{"formula": "I41/amd ThCl4(001)/Fd-3m LiGa(100) stack", "xc": "ML-r²SCAN+rVV10", "remark": "this method failed a lab check", "ideal work of separation [J m⁻²]": 0.53}
{"formula": "P213 PdGa(100)/Ia-3 Gd2O3(110) stack", "xc": "ML-r²SCAN+rVV10", "remark": "this method failed a lab check", "ideal work of separation [J m⁻²]": 1.19}